Calculated results with some random noise added

Compound  Symmetry  System  Theory  Remark  Result
α-Al2O3  -  C_Al substitution next to a missing Al atom  approximate HSE06  C_Al–v_Al(-5) may not be converged; the host may rearrange around C_Al(-2); v_Al can rearrange into a lower defect  binding energy associated with C_Al(-2) + v_Al(-3) → C_Al–v_Al(-5) -1.61 eV
α-quartz SiO2  P3221  nearest-neighbor pair of a fluorine atom at an interstitial site and a magnesium atom occupying a silicon site  approximate HSE06  Mg_Si–F_i(-3) may not be converged; Mg_Si–F_i can rearrange into a lower defect; F_i can rearrange into a lower defect  complex binding energy, Mg_Si(-2) + F_i(-1) → Mg_Si–F_i(-3) -1.16 eV
bulk hexagonal BN  -  Mg on the B sublattice adjacent to the N vacancy  approximate HSE06  -  pair binding energy at total charge +1 3.37 eV
wurtzite GaN  -  complex of O occupying one N site and C occupying one Ga site at nearest-neighbour separation  approximate HSE06  -  binding energy associated with C_Ga(+1) + O_N(+1) + e⁻ → C_Ga–O_N(+1) 1.26 eV
monoclinic ZrO2  -  Hf on Zr's site next to Mg on Zr's site  approximate HSE06  -  binding energy (positive if they attract) (Fermi level at the conduction band's bottom) 0.08 eV
germanium  -  O_i interstitial beside a N_Ge substitution  approximate HSE06  -  binding energy for E_F pinned at the conduction band's bottom 0.52 eV
2H-WSe2  P63/mmc  complex of substitutional Cl on the Se sublattice and Cl on the Se site  approximate HSE06  -  charge-conserving binding energy for Cl_Se(0) + Cl_Se(0) + e⁻ → Cl_Se–Cl_Se(-1) 0.34 eV
HfZrO4  Pc  vacancy on the O sublattice and one N atom in place of a host O atom side by side, an ordered alloy  approximate HSE06  the host may rearrange around N_O–v_O(+7); N_O–v_O(+7) may not be converged; the host may rearrange around N_O(+5); N_O(+5) may not be converged; a level of N_O–v_O may be missing  energy lowering upon pairing, N_O(+5) + v_O(+2) → N_O–v_O(+7) -0.26 eV
monoclinic HfO2  -  N interstitial beside a H atom at an interstitial site  approximate HSE06  H_i–N_i can rearrange into a lower defect; N_i can rearrange into a lower defect  energy gain upon H_i(+1) + N_i(+2) → H_i–N_i(+3) -0.09 eV
A-type La2O3  -  complex of a F_O substitution and the La vacancy  approximate HSE06  F_O–v_La can rearrange into a lower defect  binding energy of the pair in charge state -4 0.42 eV
diamond cubic Si  Fd-3m  substitutional Te on the Si sublattice beside substitutional Sb on the Si sublattice  approximate HSE06  -  pair binding energy (Sb_Si(+1) + Te_Si(+1) → Sb_Si–Te_Si(+2)) -0.37 eV
bromellite (BeO)  -  boron substituting for beryllium next to a vacant oxygen site  approximate HSE06  B_Be–v_O can rearrange into a lower defect  neutral binding energy 1.06 eV